Machine-learning estimates, not calculations

ferroelectric orthorhombic HfO2, substitutional Ti on the Hf sublattice beside a S atom occupying an O site by ML-estimated HSE06 (remark: shallow levels aren't counted) → E_C − ε(+2/0) 3.98 eV